{"formula": "Al (111) deposited on Mg₂SiO₄ (100)", "xc": "ML-r2SCAN+rVV10 with HSE06 band edges", "electron barrier [eV]": 2.5}
{"formula": "Nb(110) on MgO(001) (rock salt structure)", "xc": "ML-r2SCAN+rVV10 with HSE06 band edges", "electron barrier [eV]": 2.6}
{"formula": "V (110) deposited on α-cristobalite-type SiO₂ (101)", "xc": "ML-r2SCAN+rVV10 with HSE06 band edges", "electron barrier [eV]": 3.2}
{"formula": "Au(111) on LaScO3(100) (orthorhombic perovskite structure)", "xc": "ML-r2SCAN+rVV10 with HSE06 band edges", "electron barrier [eV]": 3.2}